Estimated by a model fitted to DFT

When Ag_i diffusion in ZrO2 (zirconia) (space group P42/nmc) (tetragonal, doubly positive) is calculated with surrogate r2SCAN, the migration barrier is 1.95 eV. We ran surrogate HSE06 on the nitrogen–carbon complex (N_As–C_i) in ZB gallium arsenide (remark: shallow levels aren't counted) and found that its ε(+/2+) − E_v is 0.09 eV. We ran ML-HSE06 on the calcium–germanium complex (CaGa–GeGa) in wurtzite gallium nitride and found that its E_b (Fermi energy at the valence band edge, energy cost of separating the pair) is 0.23 eV. We ran surrogate HSE06 on the germanium–phosphorus complex (GeAl–PAl) in wurtzite aluminum nitride (space group P63mc) and found that its E_b (Ge_Al^{+} + P_Al^{2+} -> (Ge_Al-P_Al)^{3+}, energy cost of separating the pair) is -1.1 eV. When the bromine–antimony complex (BrO–SbAl) in corundum (alumina) is calculated with ML-HSE06 (remark: shallow levels aren't counted), the ε(+/3+) − E_v is 3.99 eV. We ran ML-estimated r2SCAN on W_i diffusion in BeO (beryllium oxide) (space group P63mc) (wurtzite, net charge +4) and found that its migration barrier is 2.67 eV. When the rhenium–nitrogen complex (Re_Hf–N_i) in m-hafnium oxide is calculated with ML-estimated HSE06, the E_b (Fermi energy at mid-gap, energy cost of separating the pair) is 0.94 eV. When the cadmium–molybdenum complex (CdIn–MoIn) in zinc-blende indium phosphide is calculated with ML-HSE06, the E_b (Fermi energy at mid-gap, energy cost of separating the pair) is 0.45 eV. When the scandium–hydrogen complex (Sc_Si–H_i) in 4H-silicon carbide is calculated with ML-predicted HSE06, the E_b (neutral pair from neutral constituents, energy cost of separating the pair) is 3.55 eV. When the chromium–hydrogen complex (Cr_i–H_i) in beta-gallium oxide (space group C2/m) is calculated with ML-predicted HSE06, the E_b (Cr_i^{3+} + H_i^{+} -> (Cr_i-H_i)^{4+}, energy cost of separating the pair) is -0.9 eV. When the aluminum–oxygen complex (Al_Si–O_i) in quartz (silica) (space group P3221) is calculated with ML-estimated HSE06, the E_b (Fermi energy at the valence band edge, energy cost of separating the pair) is 1.77 eV. When the aluminum–barium complex (AlSi–BaSi) in β-silicon nitride is calculated with estimated HSE06 (remark: shallow levels aren't counted), the ε(2−/−) − E_v is 2.39 eV.